Task: estimate the ML-r2SCAN+U result for Mo5 Na9 O28 P1 Sc4 [R3m].
Answer: bulk modulus 74 GPa

Q: What does ML-r²SCAN give for V7Ni9Te12S6 [P-43m]?
A: The bulk modulus is 45 GPa.

Task: estimate the ML-r²SCAN result for Cu1 Rh1 Y2 [P21/m].
Answer: bulk modulus 85 GPa

Q: What does ML-r²SCAN give for Cu1 Ga4 La2 Pt3 [R3m]?
A: The bulk modulus is 114 GPa.

Q: What does ML-LDA give for Cr1 Mg4 O3 [P4mm]?
A: The bulk modulus is 128 GPa.

Q: What does ML-r²SCAN give for MgBaYVO6 [F-43m]?
A: The bulk modulus is 162 GPa.

Q: What does ML-r2SCAN+U give for Li2Nd4MnCr5Ge2O20 [P2]?
A: The bulk modulus is 180 GPa.

Task: estimate the ML-r²SCAN result for CrRu3Ga2 [P4/mmm].
Answer: bulk modulus 232 GPa

Q: What does ML-PBEsol give for Be1 In1 [Pnma]?
A: The bulk modulus is 67 GPa.

Task: estimate the ML-r2SCAN+rVV10 result for Ba1 Cs1 P1 S4 [Pnma].
Answer: bulk modulus 24 GPa

Task: estimate the ML-r²SCAN result for Al3 O12 U2 Y1 [P-1].
Answer: bulk modulus 166 GPa

Task: estimate the ML-r2SCAN+U result for Cs4MgNiTi2O8 [P21].
Answer: bulk modulus 38 GPa